{"compound": "orthorhombic Sc2ZrNiPd2Te3", "space_group": "Amm2", "method": "ML-DFT (r2SCAN)", "minimum unscreened plasma energy over polarizations [eV]": 0.95}
{"compound": "monoclinic Rb3PdZn2", "space_group": "C2/c", "method": "ML-r²SCAN+rVV10", "minimum unscreened plasma energy over polarizations [eV]": 1.66}
{"compound": "tetragonal AgSn2RhSe2S2", "space_group": "I4mm", "method": "ML-r²SCAN+rVV10", "minimum unscreened plasma energy over polarizations [eV]": 1.07}
{"compound": "SrRhZnGe2", "space_group": "I-4m2", "method": "ML-DFT (r2SCAN)", "minimum unscreened plasma energy over polarizations [eV]": 4.31}
{"compound": "Sc4RhCu2Ag", "space_group": "R-3m", "method": "ML-DFT (r2SCAN)", "minimum unscreened plasma energy over polarizations [eV]": 4.61}
{"compound": "tetragonal Sr2Zn4Sn3Sb", "space_group": "P-4m2", "method": "ML-DFT (r2SCAN)", "minimum unscreened plasma energy over polarizations [eV]": 1.32}
{"compound": "orthorhombic SbSiSc", "space_group": "Cmcm", "method": "ML-r²SCAN+rVV10", "minimum unscreened plasma energy over polarizations [eV]": 2.22}
{"compound": "monoclinic BaSr3Mg2P6Au8", "space_group": "Cm", "method": "ML-DFT (r2SCAN)", "minimum unscreened plasma energy over polarizations [eV]": 1.26}
{"compound": "tetragonal Pd8Hf2P", "space_group": "P4/mmm", "method": "ML-DFT (r2SCAN)", "minimum unscreened plasma energy over polarizations [eV]": 1.88}
{"compound": "hexagonal LaYMn2As2", "space_group": "P63/mmc", "method": "ML-DFT (r2SCAN)", "minimum unscreened plasma energy over polarizations [eV]": 1.78}
{"compound": "monoclinic Mg4Ga5Al2", "space_group": "P2/m", "method": "ML-DFT (r2SCAN)", "minimum unscreened plasma energy over polarizations [eV]": 7.05}
{"compound": "trigonal La2Rh6Zn", "space_group": "P-3m1", "method": "ML-DFT (r2SCAN)", "minimum unscreened plasma energy over polarizations [eV]": 2.66}
{"compound": "monoclinic Hf4Ti14V6C3N7", "space_group": "C2/m", "method": "ML-DFT (r2SCAN)", "minimum unscreened plasma energy over polarizations [eV]": 1.70}
{"compound": "tetragonal VFeNiPd", "space_group": "I-4m2", "method": "ML-DFT (r2SCAN)", "minimum unscreened plasma energy over polarizations [eV]": 3.67}
{"compound": "tetragonal Y3Rh8In", "space_group": "P4/mmm", "method": "ML-DFT (r2SCAN)", "minimum unscreened plasma energy over polarizations [eV]": 3.28}
{"compound": "UCoAs2", "space_group": "P4/nmm", "method": "ML-DFT (r2SCAN)", "minimum unscreened plasma energy over polarizations [eV]": 1.27}
{"compound": "orthorhombic Fe8GeSi2", "space_group": "Immm", "method": "ML-DFT (r2SCAN)", "minimum unscreened plasma energy over polarizations [eV]": 3.85}
{"compound": "monoclinic TiSc3P4", "space_group": "Pm", "method": "ML-DFT (r2SCAN)", "minimum unscreened plasma energy over polarizations [eV]": 2.56}
{"compound": "Ca2Pt4AgBi3", "space_group": "R3", "method": "ML-r²SCAN+rVV10", "minimum unscreened plasma energy over polarizations [eV]": 2.86}
{"compound": "La2Ni6Ge", "space_group": "R-3m", "method": "ML-DFT (r2SCAN)", "minimum unscreened plasma energy over polarizations [eV]": 2.60}
{"compound": "La2IrZn6", "space_group": "Pmm2", "method": "ML-DFT (r2SCAN)", "minimum unscreened plasma energy over polarizations [eV]": 2.60}
{"compound": "orthorhombic Sr2InGa3", "space_group": "Fmmm", "method": "ML-DFT (r2SCAN)", "minimum unscreened plasma energy over polarizations [eV]": 2.83}
{"compound": "hexagonal TiZrAs", "space_group": "P-62m", "method": "ML-DFT (r2SCAN)", "minimum unscreened plasma energy over polarizations [eV]": 1.86}
{"compound": "trigonal Sc2In2Pd3Au7", "space_group": "P312", "method": "ML-DFT (r2SCAN)", "minimum unscreened plasma energy over polarizations [eV]": 3.94}